Zr11Re7Ge3N17 (space group Fmmm) | ML-DFT-r2SCAN | saturation magnetic polarisation J_s: 0.014 T
monoclinic Sc2RhCuZn (space group P21/m, no. 11) | ML-DFT-r2SCAN | root mean square (RMS) electron velocity on the Fermi surface: 3.44 ×10⁵ m/s
orthorhombic Ca6Al10ZnFe3Au2 (space group Cmmm, no. 65) | ML-DFT-r2SCAN | interband imaginary permittivity ε″ at 3 eV: 12.6
triclinic Ba3In4O9 (space group P-1, no. 2), (100) face | ML-DFT-r2SCAN | scalar surface stress ½ Tr f (positive if tensile): 0.77 N/m
triclinic C17H9Cl2NO3Ni (space group P-1, no. 2) | ML-r2SCAN+rVV10 | m*_DOS (electrons): 5.8 m_0
MAX-phase V2GaC(0001) grown on rhombohedral nickel(II) sulfide (11-20) | ML-r2SCAN+rVV10 | ΔΦ (V2GaC relative to NiS): -0.73 eV
orthorhombic Ca3Pd4P4 (space group Immm, no. 71) | ML-DFT-r2SCAN | interband imaginary permittivity ε″ at 1 eV: 18.0
orthorhombic Li3CaCuN2 (space group Imma, no. 74) | ML-DFT-r2SCAN | V/N: 12.5 Å³ per atom